Estimates only: a machine-learned model predicted what each named method would give, and no value below is a calculation or measurement. Some random noise has been added.

In the surrogate HSE06 description of the first-neighbour pair formed by a substitutional Al atom and Cu occupying one Ge site in Ge (Fd-3m) (remark: all defects neutral), the pairwise binding energy is 0.45 eV.
With exchange and correlation described by surrogate HSE06, the neutral-state binding energy for an extra W atom between lattice sites and O at an interstitial site side by side in Ge (Fd-3m) is 0.78 eV.
What does surrogate HSE06 give for the overall cluster binding energy (all species neutral, positive when more stable than the fully separated parts) of a cluster of two Sb and one P substituted next to a vacancy in germanium? 4.7 eV.
For a dopant-vacancy complex of composition SC3V in germanium (remark: all defects neutral), we find the surrogate HSE06 total vacancy-dopant binding energy to be 2.9 eV.
Modelling interstitial Al with substitutional Ag on the Si site as its nearest neighbour in Si (Fd-3m) (remark: all defects neutral) with surrogate HSE06, one finds that the defect-pair binding energy is about 2.5 eV.
The complex binding energy (sum of the two neutral formation energies minus that of the neutral pair) obtained with surrogate HSE06 for the 1NN complex of Ca substituting for Si with the Zr interstitial in Si (Fd-3m) is 3.0 eV.
[surrogate HSE06] The total binding energy for a vacancy whose nearest neighbours include two S and one Si in Ge (remark: all defects neutral) is 4.3 eV.
Method: surrogate HSE06; property: association energy (energy released on pairing, with all species neutral); structure: N on a host lattice site directly beside the Sc interstitial in silicon; value: 2.1 eV.
